ML estimates for real and hypothetical materials (not simulated directly).

- In$_{0.3125}$Ga$_{0.6875}$As$_{0.75}$Sb$_{0.25}$–Al$_{0.5625}$Ga$_{0.4375}$As$_{0.4375}$Sb$_{0.5625}$ heterointerface, strained to InP (001): ML-HSE06 with spin–orbit coupling (remark: this method failed a lab check) VBO (In$_{0.3125}$Ga$_{0.6875}$As$_{0.75}$Sb$_{0.25}$ relative to Al$_{0.5625}$Ga$_{0.4375}$As$_{0.4375}$Sb$_{0.5625}$) 0.1 eV
- GaAs$_{0.4375}$Sb$_{0.5625}$–In$_{0.6875}$Al$_{0.1875}$Ga$_{0.125}$As$_{0.8125}$Sb$_{0.1875}$ heterointerface, strained to InP (001): ML-HSE06 with spin–orbit coupling (remark: this method failed a lab check) VBO (GaAs$_{0.4375}$Sb$_{0.5625}$ relative to In$_{0.6875}$Al$_{0.1875}$Ga$_{0.125}$As$_{0.8125}$Sb$_{0.1875}$) 0.2 eV
- In0.3125Ga0.6875As/Al0.5Ga0.5As0.5Sb0.5 on InAs0.625Sb0.375(001): ML-HSE06 with spin–orbit coupling (remark: this method failed a lab check) VBO (In$_{0.3125}$Ga$_{0.6875}$As relative to Al$_{0.5}$Ga$_{0.5}$As$_{0.5}$Sb$_{0.5}$) 0.1 eV
- In0.75Ga0.25As0.875P0.125/ZnSe on GaAs(001): ML-HSE06 with spin–orbit coupling (remark: this method failed a lab check) VBO (In$_{0.75}$Ga$_{0.25}$As$_{0.875}$P$_{0.125}$ relative to ZnSe) 1.1 eV